Neural-network predictions for known or invented materials (not simulated directly):

Formula, Symmetry, Method, Result
Zn2In2NbN5, Pna2_1, "ML-r2SCAN, quasi-harmonic to first order", mean linear thermal expansion at 300 K by r2SCAN 4.5 10⁻⁶/K
Bi24O33(PO4)2, P222, "ML-r2SCAN, quasi-harmonic to first order", mean linear thermal expansion at 300 K by r2SCAN 12.1 10⁻⁶/K
InMo3N5, P6_3/mmc, "ML-r2SCAN, quasi-harmonic to first order", mean linear thermal expansion at 300 K by r2SCAN 6.0 10⁻⁶/K
Hf4TiV3Co16, I4cm, "ML-r2SCAN, quasi-harmonic to first order", mean linear thermal expansion at 300 K by r2SCAN 9.0 10⁻⁶/K
BaBi2O6, P-31m, "ML-r2SCAN, quasi-harmonic to first order", mean linear thermal expansion at 300 K by r2SCAN 6.5 10⁻⁶/K
manganese monosulfide (MnS), F-43m, "ML-r2SCAN, quasi-harmonic to first order", mean linear thermal expansion at 300 K by r2SCAN 2.8 10⁻⁶/K
Al16Sb15O, I-43m, "ML-r2SCAN, quasi-harmonic to first order", mean linear thermal expansion at 300 K by r2SCAN 5.5 10⁻⁶/K
PRuSi, Pnma, ML-r2SCAN, mean linear thermal expansion at 300 K 6.7 ppm/K
GaGeTe3, R3m, "ML-r2SCAN+rVV10, quasi-harmonic to first order", mean linear thermal expansion at 300 K by r2SCAN 14.8 10⁻⁶/K
SrCuF4, I4/mcm, "ML-r2SCAN, quasi-harmonic to first order", mean linear thermal expansion at 300 K by r2SCAN 14.9 10⁻⁶/K
In2WN4, I-42d, "ML-r2SCAN, quasi-harmonic to first order", mean linear thermal expansion at 300 K by r2SCAN 2.0 10⁻⁶/K
Hf2Zr2TiMnP4, I-4m2, ML-r2SCAN, mean linear thermal expansion at 300 K 8.0 ppm/K
Tc3Os, P63/mmc, "ML-r2SCAN, quasi-harmonic to first order", mean linear thermal expansion at 300 K by r2SCAN 6.1 10⁻⁶/K
Sr5Sb3, Pnma, "ML-r2SCAN, quasi-harmonic to first order", mean linear thermal expansion at 300 K by r2SCAN 16.4 10⁻⁶/K
SrCaGaSn, Imm2, ML-r2SCAN, mean linear thermal expansion at 300 K 16.4 ppm/K
α-gadolinium molybdate, -, "ML-r2SCAN, quasi-harmonic to first order", mean linear thermal expansion at 300 K by r2SCAN 8.7 10⁻⁶/K
RaSrF4, I4_1/amd, "ML-r2SCAN, quasi-harmonic to first order", mean linear thermal expansion at 300 K by r2SCAN 18.4 10⁻⁶/K
NbGa7Sb8, F-43m, ML-r2SCAN, mean linear thermal expansion at 300 K 6.5 ppm/K
Sr2PuHfO6, P2_1/m, "ML-r2SCAN, quasi-harmonic to first order", mean linear thermal expansion at 300 K by r2SCAN 8.2 10⁻⁶/K
PaB2C, Cmmm, ML-r2SCAN, mean linear thermal expansion at 300 K 5.5 ppm/K
Y24HfVIr4Pd6, Cmcm, ML-r2SCAN, mean linear thermal expansion at 300 K 10.2 ppm/K
La2Co2Ge3, Pmm2, "ML-r2SCAN, quasi-harmonic to first order", mean linear thermal expansion at 300 K by r2SCAN 12.0 10⁻⁶/K
Hf5Si3, P6_3/mcm, ML-r2SCAN, mean linear thermal expansion at 300 K 7.0 ppm/K
Ca2LaRuO6, Pc, "ML-r2SCAN+rVV10, quasi-harmonic to first order", mean linear thermal expansion at 300 K by r2SCAN 8.0 10⁻⁶/K
CdIr2Se4, Cm, ML-r2SCAN, mean linear thermal expansion at 300 K 7.9 ppm/K
La2YbAl8Si8, R-3m, "ML-r2SCAN, quasi-harmonic to first order", mean linear thermal expansion at 300 K by r2SCAN 9.0 10⁻⁶/K
Mg2Zr3Mn2N7, R3, "ML-r2SCAN, quasi-harmonic to first order", mean linear thermal expansion at 300 K by r2SCAN 8.5 10⁻⁶/K
Zr5Ta3Ti2H2C4, Fd-3m, "ML-r2SCAN, quasi-harmonic to first order", mean linear thermal expansion at 300 K by r2SCAN 5.6 10⁻⁶/K
Cs2K4Na6Br6O3, I4/mmm, ML-r2SCAN, mean linear thermal expansion at 300 K 31.8 ppm/K
Al2Pd4O11, P-1, "ML-r2SCAN+rVV10, quasi-harmonic to first order", mean linear thermal expansion at 300 K by r2SCAN 5.1 10⁻⁶/K
ordered Ge0.5Si0.5As, Cm, ML-r2SCAN+rVV10, mean linear thermal expansion at 300 K 7.8 ppm/K
Zn4Ag2TePd2, P4, "ML-r2SCAN, quasi-harmonic to first order", mean linear thermal expansion at 300 K by r2SCAN 19.3 10⁻⁶/K